# Surrogate-model predictions for materials that may not exist (not calculations)

Calculations on orthorhombic ScY6As3S15 (Fddd) with ML-r2SCAN+rVV10 yield a cohesion energy calculated with SO coupling of 5.10 eV per atom.
With ML-r2SCAN + SOC, we obtain for trigonal WCoBiO6 (P-31c) a spin-splitting coefficient α_CB of 0.0000 eV Å.